formula	symmetry	theory	predicted direct gap Eg^dir [eV]
cubic MnLa2Te4	Fd-3m	ML-r²SCAN+rVV10	1.09
tetragonal Ca5As3Cl	I4/mcm	ML-HSE06	1.53
triclinic C11H16Te2O2SiW	P-1	ML-HSE06	2.26
monoclinic Re3HSe4	C2/m	ML-r²SCAN+rVV10	1.36
monoclinic Ti6Na2O13	C2/m	ML-r2SCAN	3.45
orthorhombic GaRb4BrF2	Fdd2	ML-HSE06	1.99
orthorhombic AsSbO4	P212121	ML-r²SCAN+D4	4.10
P3H17C22N3ClO3	P2/m	ML-HSE06	3.89
trigonal Al2Mg2Te5	P-3m1	ML-r²SCAN+rVV10	1.25
monoclinic MnP2O7	P21/c	ML-HSE06	3.51
orthorhombic In2ZnGeP4	Pnn2	ML-r2SCAN	1.20
monoclinic P2O5	P21/m	ML-HSE06	7.29
triclinic Sc4SrO8	P-1	ML-r²SCAN+U	3.67
monoclinic C3H9AlCl3Bi	P21/m	ML-r²SCAN+rVV10	4.25
monoclinic Cu2Be2Ca2BaN4	C2	ML-r2SCAN	0.72
orthorhombic CuBiTe2	Pnma	ML-r²SCAN+rVV10	0.61